amorphous Ge25S60Si15 was studied in ML-r2SCAN+D3 (remark: a learned potential made the glass), where its formation energy equals -0.4 eV/atom.

Within ML-r2SCAN+rVV10, monolayer SnO on Al(100) is found to have a unrelaxed work of separation of 0.5 J/m².

amorphous HfO2-Al2O3-SrO (23.5 mol% Al2O3 and 8.6 mol% SrO, balance HfO2) was studied in ML-r²SCAN (remark: a learned potential made the glass), where its static dielectric constant equals 15.

BiGaF6 (space group R-3, #148) was studied in ML-r²SCAN, where its estimated band gap equals 5.6 eV.

Within ML-r2SCAN+rVV10, bilayer NbTeS (remark: this method failed a lab check) is found to have a work of separation of 0.38 J/m².

Within ML-r²SCAN, PdAuF6 (space group P21/c) is found to have an electronic permittivity by r2SCAN of 5.2.

Y4Mg2AlSb6 (space group Pmn21, #31) was studied in ML-r2SCAN+rVV10, where its shear modulus equals 34 GPa.

Within ML-r²SCAN, Y6Fe3CoNi6Ir2 (space group R-3m) is found to have a bulk modulus of 126 GPa.

Within ML-r2SCAN+U+rVV10, Rh5CrO12 (space group C2/m) (remark: without LO-TO splitting) is found to have a highest zone-center phonon of 628 cm⁻¹.

Within ML-r²SCAN, Ho6W2N3O4 (space group C2/m, #12) is found to have a phonon-limited resistivity at 300 K of 49 μΩ cm.

K8Li8Pb7AlF48 (space group C2, #5) was studied in ML-PBE0, where its formation energy equals -2.5 eV per atom.

The (010) surface of SrYAlS4 (space group P21/m) (from the bulk band edges) was studied in ML-HSE06, where its ionization energy equals 6.6 eV.

the Re(10-10)/monolayer HfSe2 junction was studied in ML-r2SCAN+rVV10 with HSE06 band edges (remark: this method failed a lab check), where its electron barrier equals 0.3 eV.

Within ML-r²SCAN, RaCd2O2Br2 (space group Pma2, #28) (at T = 300 K) is found to have an isotopically pure lattice thermal conductivity of 0.9 W/(m K).

Within ML-r2SCAN+U, CuMn6O8(PO4) (space group I41/acd) is found to have a shear modulus of 70 GPa.

barium fluorosilicate (BaSiF6) (space group R-3, #148) was studied in ML-r²SCAN, where its static dielectric constant equals 7.

Within ML-r2SCAN+rVV10, amorphous In2O3-Ga2O3-Nb2O5-SnO2 (26.1 mol% SnO2, 18.3 mol% Ga2O3 and 18.3 mol% Nb2O5, balance In2O3) (remark: a learned potential made the glass) is found to have a density of 6.1 g/cm³.

FeMoO3 (space group R3c, #161) was studied in ML-r2SCAN+U, where its electronic permittivity equals 8.0.

Within ML-r2SCAN+U+rVV10, Na2SrPtCl6 (space group R3, #146) is found to have a hole mass of 14 m_e.

amorphous Ta0.83Al0.09La0.08O2.33 was studied in ML-r²SCAN (remark: a learned potential made the glass), where its static dielectric constant equals 18.

Within ML-r²SCAN, CaFe3Cu2B9O20 (space group I-42m, #121) is found to have an electron effective mass of 22 electron masses.

Within ML-HSE06+SOC, the junction between AlSb0.5P0.5 and ZnTe, coherently strained to (001)-oriented ZnTe (remark: this method failed a lab check) is found to have a hole barrier from the first layer into the second of 0.1 eV.

In vacancy in CuInO2 (space group R-3m) (in the growth that favours it most) was studied in ML-r2SCAN with HSE06 band edges (remark: further charges may be stable), where its formation energy with Fermi level in mid gap equals 4.0 eV.

the a-SiO2/a-HfO2 interface with Be–Nb oxide interlayer (cation ratio 75:25) was studied in ML-r²SCAN (remark: a learned potential made the glass; this method failed a lab check; the HfO2 is largely crystalline), where its threshold shift equals 0.09 V.

Within ML-r²SCAN, V4PdSc3 (space group P63/mmc) (remark: without LO-TO splitting) is found to have a highest zone-center phonon of 280 cm⁻¹.

Within ML-BEEF-vdW, on RPBE's structures, the (100) BaSrNi4 surface (space group F-43m, #216) is found to have an adsorption energy of Cl by BEEF-vdW of -2.6 eV.

Within ML-r²SCAN, La3Ti2Al4Pd2Ru (space group P4/mmm) is found to have a bulk modulus of 85 GPa.

Within ML-HSE06, on the structure from r2SCAN+U, nickel(II) orthosilicate (Ni2SiO4) (space group Pnna, #52) is found to have an electronic permittivity of 3.6.

the 4H-SiC/Zn0.6Sc0.4O1.2 interface was studied in ML-r2SCAN with hybrid band edges (remark: a learned potential made the glass; this method failed a lab check), where its electron barrier equals -0.8 eV.

CoIr(BO3)2 (space group R-3, #148) was studied in ML-r2SCAN+U, where its shear modulus equals 88 GPa.

Cs4Be3O5 (space group C2/c, #15) (at T = 300 K) was studied in ML-r²SCAN, where its isotopically pure lattice thermal conductivity equals 0.8 W/(m K).

the Si/Ba0.7Y0.3O1.5 interface was studied in ML-r2SCAN with hybrid band edges (remark: a learned potential made the glass; this method failed a lab check), where its electron barrier equals 1.2 eV.